Estimates, from a fitted model

Columns: ML-estimated elastic constant c11 [GPa]; ML-estimated highest Γ-point phonon frequency [cm⁻¹]; ML-estimated Young's modulus [GPa]
Mn2.41Fe0.02Zn0.47Ca0.12Al1.98Si3O12 (Ia-3d): 315, 1000, 234
Fe2.925Ca0.0786Cd0.0024Mg0.069Al1.9Si3O12: 303, 1000, 234
Al5MgB2: 209, 600, 142
KClF6 (R-3): 23.6, 680, 22.1
Mn0.14Ni0.86: 229, 300, 217
S0.6Te0.4: 22.3, 350, 29.2
YbCsF4: 84, 460, 57
Co3Ge: 281, 270, 182
Ni0.9975Al0.0025: 258, 300, 217
Mn0.98Zn0.01Sr0.0001Ca0.0099CO3: 222, 1400, 116
nickel mononitride: 316, 560, 239
Co0.98Mn0.02: 268, 270, 210
Mo3Sb6.67Te0.33: 181, 260, 151
Ni3Ag: 210, 270, 154
CsKCl2 (Fm-3m): 37.2, 140, 21.2
GdFe2CO2: 259, 900, 169